Estimates, from a fitted model

Columns: ML-estimated lattice constant c [Å]; ML-estimated thermal conductivity λ [W/(m K)]; ML-estimated melting temperature T_m [K]; ML-estimated bulk modulus [GPa]
CoH10C6N3 (space group R-3): 10.12 2.94 461 15
PbCaBr6 (space group P-31c): 13.81 0.51 654 16
Pt2Zn14N (space group P42/mnm): 6.68 17.0 967 110
Cu2InS4 (space group I4_1/a): 12.46 2.67 1006 73
La0.9Eu0.1Ni1.7As2 (space group I4/mmm): 12.04 11.4 1645 90
CaZnGe (space group P6_3/mmc): 8.35 3.14 1278 56
Ce2BRh2 (space group P4/mbm): 4.796 4.60 1435 110
In(SiNi)2 (space group P4/nmm): 8.36 43.5 1267 130
NdNiClO2 (space group P6_3/mmc): 10.28 3.42 1821 90
Sb3Mo5 (space group I4/mcm): 6.99 13.3 1769 160
LiNi2S2 (space group I4/mmm): 9.72 13.4 1251 70
MnMoN2 (space group P6_3/mmc): 11.71 20.3 1959 220
Ba7Bi6O21 (space group R-3): 17.53 1.75 1648 110
Y2BaMnS5 (space group I4/mcm): 13.18 1.14 1763 62
PbBi1.9Sb0.1Te4 (space group R-3m): 45.03 1.03 888 38
Ru0.35Au0.65 (space group P6_3/mmc): 6.95 35.5 1492 200
NiPb0.94Sn0.06F6 (space group R-3): 14.36 2.53 921 28
ZnBi2Se4 (space group I4_1/amd): 18.64 0.82 1036 38
Eu2MnO4 (space group I41/acd): 11.08 3.54 1957 140
YCu0.26In1.74 (space group P6_3/mmc): 7.86 18.2 1387 68
LiLaSb2 (space group P4/nmm): 11.42 15.5 1467 54
Sr3Ho4O9 (space group R3): 23.03 2.15 2463 120
HfSi0.5As0.35P0.35Se0.8 (space group P4/nmm): 11.29 10.4 1769 100
TbMgGaO4 (space group R-3m): 20.80 6.3 2104 150
CaBAu (space group P63/mmc): 7.28 19.2 1521 90
Cd0.99Ni0.01S (space group P63mc): 7.06 10.1 1672 61
CaTbSi (space group P-62m): 5.94 3.08 1718 57
Mg0.78Fe0.22Sb2O4F0.31 (space group P4_2/mbc): 7.12 2.14 1193 59
Nd2Ge3P5 (space group P4/mnc): 8.97 2.78 1328 70
TbTlSeO (space group R-3m): 22.98 1.21 1537 61
Sr3In2S5F2 (space group I4/mmm): 22.24 1.26 1383 59
Cs2LiB3F12 (space group R-3m): 12.22 1.33 521 15